| crystal | space group | system | method | remark | result |
|---|---|---|---|---|---|
| Zr2Pd/GaSb (110) Schottky junction | - | - | ML-r²SCAN | - | interfacial energy 0.0 J m-2 |
| Lu3Hf on amorphous HfSiO4 | - | - | ML-r²SCAN | a learned potential made the glass | unrelaxed W_ad 3.4 J m-2 |
| stack with a mixed oxide of gadolinium (75%) and molybdenum (25%) between amorphous SiO2 and amorphous HfO2 | - | - | ML-r²SCAN | a learned potential made the glass; this method failed a lab check; the HfO2 is largely crystalline | threshold voltage shift ΔV_th -0.34 V |
| rhombohedral YNSe3Te | R3 | point defect v_Te | ML-r2SCAN+rVV10 with HSE06 band edges | further charges may be stable | ε(+/0) − E_v 0.5 eV |
| P-62m TaN (10-11)/Pnma PbBr2 (001) | - | - | ML-r2SCAN+rVV10 with HSE06 band edges | this method failed a lab check | n-type SBH 0.5 eV |
| CaMnSe2 | P-3m1 | Se on Ca's site, in the growth that favours it most | ML-r2SCAN+rVV10 with HSE06 band edges | further charges may be stable | formation energy with the Fermi level at midgap 1.5 eV |
| triclinic Si9H12ClTa3O4 | P-1 | - | ML-HSE06 | - | predicted E_gap 1.7 eV |
| monoclinic SrNi2As2 | C2/c | - | ML-HSE06 | - | predicted E_gap 0.0 eV |
| tetragonal ordered AlSb0.5As0.5 | P-4m2 | point defect Ir_Al, optimal growth conditions for forming the defect | ML-r2SCAN+rVV10 with HSE06 band edges | further charges may be stable | formation energy with the Fermi level at midgap 3.3 eV |
| Sr4Hf3Si(BO3)8 | R-3 | - | ML-r²SCAN | without LO-TO splitting | ω_max(Γ) 1379 1/cm |
| hexagonal Sr2Mg12Zn7 | P-6 | point defect v_Zn^0, zinc chemical potential at its upper limit | ML-r²SCAN | - | defect formation energy 0.6 eV |
| CaGe/4H-SiC (0001) Schottky junction | - | - | ML-r²SCAN | - | interfacial energy 1.9 J m-2 |